# Neural-network predictions for possibly hypothetical materials (not simulated directly)

- Ag1 Al1 P2 S6 in C2, #5: ML-HSE06 clamped-ion dielectric permittivity ε(∞) 5.68